Estimates, from a fitted model

Columns: ML-estimated bulk modulus [GPa]; ML-estimated formation energy [eV per atom]; ML-estimated Debye temperature [K]; ML-estimated volume per atom [Å³]
Cs2 Cu1 I4 | 10.2 -1.2 93.0 45.8
As1 Nb2 | 185 -0.58 376 16.85
Eu1 Ga6 | 55 -0.36 256 20.7
Ag1 Se2 (Pa-3) | 59 -0.08 187 22.5
Mg3Fe2SiO7 | 151 -2.7 621 10.35
Ag1 O2 Te1 (P6_3/mmc) | 55 -0.74 201 15.70
As2 F6 (R-3c) | 8.3 -2.2 183 16.52
Nb1 W1 Zn1 | 202 -0.08 359 15.85
RbCeBr4 | 17.7 -2.2 140 35.4
RbGdTl3Ag9S8 | 40.9 -0.52 156 22.9
Eu4Mn6As7 | 47.4 -0.9 255 23.0
Ag0.56Te2Au0.44 | 39.8 -0.08 173 27.6
Ir2 S7 Y2 | 106 -1.3 310 18.85
Cs1 F5 Te1 | 13.5 -2.5 162 19.71
H6FeMn2 (Fm-3m) | 82 -0.12 562 7.21
K4 O5 W1 | 41.9 -2.1 276 17.67